# Properties predicted by machine learning for real and hypothetical materials (not calculations)

ML-r²SCANh run on Cu2BaGe2O7 [Pnma, No. 62] finished: static εr = 9
an ML model of a dielectric-dependent hybrid + spin-orbit coupling run on La0.5Bi0.5ScO3/K0.5Na0.5NbO3 on La0.5Bi0.5In0.5Y0.5O3(001) (remark: this method failed a lab check) finished: valence band offset (La0.5Bi0.5ScO3 relative to K0.5Na0.5NbO3) = 0.4 eV
ML-r²SCAN+rVV10 with HSE06 band edges run on Ir(111)–monolayer SnS interface (remark: this method failed a lab check) finished: ΦBn = 1.0 eV
ML-r²SCAN+rVV10 run on Sm2RbCsS4 [P1, No. 1] finished: mh = 1.3 m0
ML-r²SCAN+rVV10 with HSE06 band edges run on ScPtSb(100)/Pb2ZrTiO6(110) [perovskite (100)] finished: valence band offset (ScPtSb relative to Pb2ZrTiO6) = 3.3 eV
ML-r2SCAN run on ordered Hg0.5Zn0.5Se [Pna21, No. 33], (100) facet finished: surface energy σ = 0.2 J/m2
ML-r2SCAN run on Th5C [R-3m] finished: room-temperature resistivity = 41 μΩ cm
ML-HSE06 run on Be4Li2SiAs2 [I4/mmm, No. 139] finished: estimated energy gap = 0.7 eV
ML-r²SCAN+rVV10 run on Ba3Nb2O8 [R-3m], (01-15) surface finished: E_vac − E_VBM = 6.3 eV
ML-r2SCAN run on Sn3Ag2Ga6Al8Ba [P4mm, No. 99], neutral V_Ga center, at the Ga-rich extreme finished: formation energy = 0.5 eV
ML-r2SCAN run on AuLi3Se2 [Ibam, No. 72], (011) facet finished: E_vac − E_VBM = 4.9 eV
ML-r2SCAN run on Au6YB5 [C2/m, No. 12] finished: bare plasma frequency ωpl = 3.9 eV
ML-r²SCAN+rVV10 run on amorphous Si0.89Zr0.11O1.11N0.6 (remark: a learned potential made the glass) finished: elastic modulus = 125 GPa
ML-r²SCAN+rVV10 run on Mo(110)–monolayer WSi2N4 interface finished: unrelaxed separation energy per unit area = 0.9 J/m2
ML-r2SCAN run on Ta3TiN4 [Pm-3m, No. 221], Ti_Ta–Ta_Ti double antisite, charge: 0 finished: energy required to interchange two atoms on nearby lattice sites = -0.5 eV
ML-r2SCAN run on CuRh2La4 [Cm, No. 8], (22-3) facet finished: r²SCAN ΔE_ads(O) = -3.0 eV
an ML model of a calculation of effective masses (r²SCAN on HSE06's structure, without spin-orbit coupling) run on Te2SnO4 [Pbam, No. 55] finished: average hole effective mass = 1.2 m0
ML-r2SCAN run on BiPd6In [P4/mmm, No. 123], (102) facet finished: workfunction = 4.5 eV
ML-r²SCAN+rVV10 run on InSc2S4 [C2, No. 5] finished: κL (avg., isotopically pure, 300 K, r2SCAN-BTE) = 1.5 W/m·K
ML-r2SCAN run on amorphous SiO2/HfO2 with a mixed-oxide dipole layer (75% Ti, 25% Zr) (remark: a learned potential made the glass; this method failed a lab check; the HfO2 is largely crystalline) finished: gate threshold voltage shift = -0.07 V
ML-r²SCAN+rVV10 run on Na(100)/CaP(10-10) (remark: this method failed a lab check) finished: work of separation (WoS) = 0.8 J/m2
ML-r2SCAN run on amorphous Sr0.58Si0.22Al0.2O0.77N0.36 (remark: a learned potential made the glass) finished: per-atom formation energy = -2.4 eV atom⁻¹
ML-RPBE run on FeWAs [C2/m, No. 12], (310) facet finished: Ead of O using RPBE = -0.7 eV
ML-r²SCAN+rVV10 run on amorphous HfO2–TeO2 (72 mol% HfO2, 28 mol% TeO2) (remark: a learned potential made the glass) finished: elastic modulus = 103 GPa